Machine-learning estimates for real and hypothetical materials (not simulated directly):

ML-r²SCAN+rVV10 with HSE06 band edges predicts that the Cu₂SiS₃(010)/RbSmO₂(10-11) interface (remark: 4f levels left out) has a band offset VBM(Cu₂SiS₃) − VBM(RbSmO₂) of 0.92 eV.

ML-r²SCAN+rVV10 with HSE06 band edges gives the AgInS₂(101)/SrN₆(011) interface a band offset VBM(AgInS₂) − VBM(SrN₆) of 1.52 eV.

ML-r²SCAN+rVV10 with HSE06 band edges gives the t-ZrO₂(101)/GdInO₃(10-10) interface (remark: 4f levels left out) a band offset VBM(ZrO₂) − VBM(GdInO₃) of -0.45 eV.

ML-r²SCAN+rVV10 with HSE06 band edges predicts that the BP(110)/SrIn₂P₂(0001) interface has a band offset VBM(BP) − VBM(SrIn₂P₂) of -0.67 eV.